orthorhombic CH5FO4SbSc (space group No. 19) by ML-r²SCAN -> Eg (r2SCAN, no SOC) 4.51 eV
hexagonal SrCaH4 (space group No. 194) by ML-r²SCAN -> Eg (r2SCAN, no SOC) 1.93 eV
rhombohedral C18H24MnN14O6 (space group No. 148) by ML-r²SCAN -> Eg (r2SCAN, no SOC) 2.24 eV
monoclinic KAgWSe4 (space group No. 11) by ML-r²SCAN -> Eg (r2SCAN, no SOC) 1.36 eV
monoclinic Cd(BF4)I (space group No. 12) by ML-r²SCAN -> Eg (r2SCAN, no SOC) 3.37 eV
tetragonal K3Tl4MoO3F9 (space group No. 87) by ML-r²SCAN -> Eg (r2SCAN, no SOC) 2.20 eV
Cs3Rb3Ca4Br6Cl8 (space group I4mm) by ML-r²SCAN -> Eg (r2SCAN, no SOC) 5.40 eV
monoclinic InP3O9 (space group No. 9) by ML-r²SCAN -> Eg (r2SCAN, no SOC) 5.47 eV
monoclinic C28H30Cl4Te2S2 (space group No. 11) by ML-r²SCAN -> Eg (r2SCAN, no SOC) 1.37 eV
orthorhombic Be2PN3 (space group No. 36) by ML-r²SCAN -> Eg (r2SCAN, no SOC) 5.49 eV
triclinic Ca9Sn3O2 (space group No. 2) by ML-r²SCAN -> Eg (r2SCAN, no SOC) 0.35 eV
trigonal CsLiPtI4Br2 (space group No. 149) by ML-r²SCAN -> Eg (r2SCAN, no SOC) 1.10 eV